Rough figures, taken from calculations and perturbed at random.

In the case of a vacancy–Ti defect pair (V_Hf–Ti_Hf) in o-HfO₂ (Pca2₁) (remark: Ti_Hf–v_Hf(+2) can rearrange into a lower defect; the host may rearrange around Ti_Hf–v_Hf(+2); Ti_Hf–v_Hf can rearrange into a lower defect; the host may rearrange around Ti_Hf(+2); v_Hf(0) can rearrange into a lower defect; the host may rearrange around v_Hf(0); v_Hf can rearrange into a lower defect), the binding energy (positive if bound) for (Ti_Hf-V_Hf)•• from Ti_Hf•• + V_Hf× from approximate DFT-HSE06 is about 0.5 eV.
We report the approximate DFT-r2SCAN minimum segregation energy for As-doped Cu at 800 K as about -0.64 eV.
Note on the Mo Σ9(114) GB with O substituted at the compressed site: segregation energy per point defect with approximate LDA (VASP, on a learned potential's structure) is -2.0 eV.
Our approximate DFT-HSE06 estimate of the binding energy (positive if bound) for neutral defects for a Mg–Ga defect pair (Mg_Al–Ga_Al) in theta-Al₂O₃ is about -0.07 eV.
Approximate DFT-r2SCAN (0 0 1) in-plane migration barrier for interstitial Au diffusion in wurtzite AlN (P6₃mc, charge state +1): 0.57 eV.
Next is the interface of In0.5Al0.5As on In0.5Ga0.5As(001), where approximate DFT-HSE06 puts the conduction band lineup (In₀.₅Al₀.₅As measured from In₀.₅Ga₀.₅As) at about 0.6 eV.
For interstitial Li diffusion in hexagonal La₂O₃ (P3̄m1, charge state +1) (remark: The lowest form's or the saddle's largest moves, in the smaller cell and then in HSE06, add up to over 0.8 Å, so HSE06's value is less sure), the approximate DFT-r2SCAN upper limit on E_mig for 3D diffusion is 1.70 eV.
The approximate DFT-r2SCAN value of the E_rel (lowest found at r = 4.75 Å, q = 0, zero at the nearest pair) for a Sc–F defect pair (Sc_Hf–F_O) in hafnium oxide (HfO₂) (Pca2₁) is about 0.24 eV.
In approximate DFT-r2SCAN, the E_seg (from bulk Si) associated with Sb in place of Si at the interface of GaP on Si(001) (0.84×10¹⁴ per cm²) is -0.04 eV.
Our approximate r2SCAN+rVV10 with HSE06 band edges estimate of the valence band lineup (film measured from the substrate) for tetragonal Bi₂O₂Se(103)/tetragonal Ga₂AsP(100) [zincblende (110)] is about -1.3 eV.
The entry for vacancy-assisted diffusion of substitutional Ge on Al sites in θ-Al₂O₃ (C2/m, charge state -2) records the approximate DFT-r2SCAN migration barrier height along [0 1 0] as about 2.68 eV.
The approximate DFT-HSE06 result for the interstitial energy in the In₀.₅Al₀.₅As interior with respect to the main interface site of the In₀.₅Al₀.₅As/In₀.₅Ga₀.₅As(001) heterojunction with an interfacial H interstitial (1.44·10¹⁴ at./cm²) is about 0.27 eV.
Note that the approximate HSE06 with spin–orbit coupling conduction band lineup (second layer measured from the first layer) for the GaAs₀.₅P₀.₃₇₅Sb₀.₁₂₅–AlₓGa₁₋ₓAs (x = 0.75) heterointerface, coherently strained to (001)-oriented GaAs is 0.0 eV.
Approximate r2SCAN+rVV10 with HSE06 band edges predicts the conduction band lineup (top layer measured from the bottom layer) for monolayer Sb₂Te₂Se stacked on monolayer HfSe₂ to be about -0.24 eV.
The short answer is that the approximate r2SCAN (VASP, relaxed, spin orbit: False) segregation energy with respect to a bulk site for In for Si in the film (site 1, with 4 Ti and 2 Si as neighbours) at a contact of amorphous Ti0.50Si0.50 on Si, sample 16 is about -1.5 eV.
Using approximate DFT-r2SCAN, we find that the energy to transfer the dopant from the Si₀.₅Ge₀.₅ interior to the interface for Tl in place of Ge or Si at the interface of Si0.5Ge0.5 on Si(110) (1.19×10¹⁴ per cm²) (remark: the alloy is an ordered stand-in) is 0.0 eV.
